formula; symmetry; method; predicted band gap [eV]
AuBi2Se2; P2_1/m, #11; ML-r2SCAN+rVV10; 0.0